Machine-learning estimates, not calculations

orthorhombic Na2PtO2(011) grown on monoclinic ScNbO4(010) by ML-predicted r2SCAN+rVV10 -> ideal work of separation 0.96 J/m2
Fe(110) bonded to YB-terminated YB2(11−21) by ML-predicted r2SCAN+rVV10 (remark: this method has passed no lab check, and failed one on pairs that react) -> ideal work of separation 4.1 J/m2
Ibam V6Si5(010) on Fm-3m ThN(100) by ML-predicted r2SCAN+rVV10 -> ideal work of separation 2.45 J/m2
trigonal BaMg2P2(0001) grown on hexagonal Na3P(0001) by ML-predicted r2SCAN+rVV10 -> ideal work of separation 0.66 J/m2